Estimated by a model fitted to DFT

{"formula": "wurtzite BeO", "case": "As_Be-Li_i pair", "xc": "ML-estimated HSE06", "fixed-charge binding energy (q = 0) [eV]": 1.41}
{"formula": "rutile GeO2", "case": "K_i defect next to substitutional Cd on the Ge site", "xc": "surrogate HSE06", "charge-conserving binding energy for Cd_Ge(0) + K_i(+1) → Cd_Ge–K_i(+1) [eV]": 0.44}
{"formula": "3C-SiC", "case": "1NN complex of an extra F atom between lattice sites with an interstitial F atom", "xc": "estimated HSE06", "binding energy (positive if they attract) (F_i(+1) + F_i(+1) → F_i–F_i(+2)) [eV]": 1.16}
{"formula": "wurtzite GaN", "sg": "P63mc", "case": "Mn replacing a Ga atom paired with P on the N site", "xc": "ML-estimated HSE06", "energy lowering upon pairing, Mn_Ga(0) + P_N(0) → Mn_Ga–P_N(0) [eV]": 0.64}
{"formula": "monoclinic ZrO2", "sg": "P21/c", "case": "nearest-neighbor pair of an oxygen interstitial and substitutional nitrogen on the oxygen sublattice", "xc": "ML-HSE06", "pair binding energy (N_O(+4) + O_i(+1) → N_O–O_i(+5)) [eV]": 1.87}
{"formula": "h-BN", "sg": "P63/mmc", "case": "1NN complex of substitutional O on the N site with substitutional Ti on the B site", "xc": "estimated HSE06", "binding energy (positive if they attract) (Fermi level at the conduction band's bottom) [eV]": 2.35}
{"formula": "wurtzite AlN", "case": "Mn in place of one Al atom beside a C_Al substitution", "xc": "ML-estimated HSE06", "binding energy for E_F pinned at the valence band's top [eV]": -0.43}
{"formula": "diamond-cubic Ge", "sg": "Fd-3m", "case": "In_Ge-Cl_i pair", "xc": "estimated HSE06", "neutral binding energy [eV]": 1.22}
{"formula": "beta-Ga2O3", "sg": "C2/m", "case": "molybdenum in place of one gallium atom paired with a vacancy on the oxygen site", "xc": "ML-HSE06", "binding energy (positive if they attract) (Mo_Ga(0) + v_O(+2) → Mo_Ga–v_O(+2)) [eV]": 0.27}
{"formula": "sinoite (Si2N2O)", "case": "interstitial Na beside a F atom occupying an O site", "xc": "ML-HSE06", "binding energy (positive if they attract) (F_O(+1) + Na_i(+1) → F_O–Na_i(+2)) [eV]": -0.76}
{"formula": "zircon, ZrSiO4", "case": "Nb_Si-P_Si complex", "xc": "ML-HSE06", "binding energy (positive if they attract) (Nb_Si(-1) + P_Si(-1) → Nb_Si–P_Si(-2)) [eV]": 0.48}
{"formula": "α-Al2O3", "case": "Ba on the Al site paired with Zn on the Al site", "xc": "ML-HSE06", "binding energy, neutral complex from neutral partners [eV]": 1.07}
{"formula": "zinc-blende GaP", "case": "interstitial Fe and the W-on-Ga substitution on neighbouring sites", "xc": "ML-HSE06", "binding energy of the complex formed via W_Ga(+1) + Fe_i(+1) → W_Ga–Fe_i(+2) [eV]": -0.09}
{"formula": "cubic Y2O3", "sg": "Ia-3", "case": "substitutional C on the O site next to one Hf atom in place of a host Y atom", "xc": "ML-predicted HSE06", "binding energy of the complex formed via C_O(0) + Hf_Y(+1) → C_O–Hf_Y(+1) [eV]": 0.65}
{"formula": "Hf0.5Zr0.5O2 in hafnia's polar orthorhombic form, with Hf and Zr in alternate (001) planes", "case": "single Li interstitial in the first coordination shell of Cd substituting for Hf", "xc": "estimated HSE06", "binding energy of the +1 complex [eV]": 0.47}
{"formula": "2H-WS2", "sg": "P63/mmc", "case": "Be on W's site next to Re on W's site", "xc": "ML-estimated HSE06", "fixed-charge binding energy (q = -2) [eV]": 1.15}
{"formula": "ferroelectric orthorhombic HfO2", "case": "nearest-neighbour configuration of one Na atom in place of a host Hf atom and a single C atom replacing Hf", "xc": "ML-estimated HSE06", "binding energy (positive if they attract) (Fermi level at the host's own trapped hole's level) [eV]": 0.63}
{"formula": "rutile SnO2", "case": "Al_Sn-Co_i complex", "xc": "ML-predicted HSE06", "binding energy (attraction positive) for Al_Sn(-1) + Co_i(+1) → Al_Sn–Co_i(0) [eV]": 0.84}
{"formula": "C", "sg": "Fd-3m", "case": "interstitial Co next to interstitial Co", "xc": "ML-predicted HSE06", "binding energy at E_F = the conduction band's bottom [eV]": 1.42}
{"formula": "alpha-quartz SiO2", "sg": "P3221", "case": "interstitial Cu next to interstitial O", "xc": "ML-predicted HSE06", "charge-conserving binding energy for Cu_i(+1) + O_i(-2) → Cu_i–O_i(-1) [eV]": 3.06}
{"formula": "CuAu-I ordered InGaAs2", "sg": "P-4m2", "case": "nearest-neighbor pair of Re in place of one In atom and Cd replacing an In atom, an ordered alloy", "xc": "ML-predicted HSE06", "binding energy when E_F lies at the conduction band's bottom [eV]": 0.21}
{"formula": "zinc-blende ZnSe", "sg": "F-43m", "case": "K_i defect and Mg occupying one Zn site side by side", "xc": "ML-HSE06", "binding energy with pair and constituents neutral [eV]": 0.1}
{"formula": "zinc-blende InP", "case": "P on In's site next to interstitial Mn", "xc": "estimated HSE06", "binding energy for E_F pinned at mid-gap [eV]": 0.53}
{"formula": "hexagonal La2O3", "sg": "P-3m1", "case": "Fe_La-Si_La pair", "xc": "ML-estimated HSE06", "binding energy of the complex formed via Fe_La(-1) + Si_La(+1) → Fe_La–Si_La(0) [eV]": 0.4}
{"formula": "rhombohedral LaAlO3", "sg": "R-3c", "case": "Be in place of one Al atom paired with Y on the La site", "xc": "ML-predicted HSE06", "complex binding energy with E_F at the conduction band's bottom [eV]": 0.02}
{"formula": "InGaZnO4", "sg": "P2/m", "case": "nearest-neighbor pair of scandium substituting for zinc and substitutional boron on the gallium sublattice, an ordered alloy", "xc": "ML-estimated HSE06", "binding energy of the complex formed via B_Ga(0) + Sc_Zn(+1) → B_Ga–Sc_Zn(+1) [eV]": 0.2}
{"formula": "zinc-blende ZnTe", "case": "C on Te's site next to interstitial H", "xc": "estimated HSE06", "binding energy for C_Te(-2) + H_i(+1) → C_Te–H_i(-1) [eV]": 2.04}
{"formula": "bulk 2H-WSe2", "case": "Hf atom occupying a W site next to a Co_i interstitial", "xc": "surrogate HSE06", "binding energy for E_F pinned at mid-gap [eV]": 1.01}
{"formula": "zinc-blende AlAs", "sg": "F-43m", "case": "C_i interstitial beside a Ga_Al substitution", "xc": "ML-predicted HSE06", "binding energy (positive if they attract) (Ga_Al(0) + C_i(-2) → Ga_Al–C_i(-2)) [eV]": 0.14}
{"formula": "anatase (TiO2)", "case": "Ge_Ti-In_Ti complex", "xc": "ML-predicted HSE06", "binding energy (positive if they attract) (Ge_Ti(0) + In_Ti(+1) → Ge_Ti–In_Ti(+1)) [eV]": 0.18}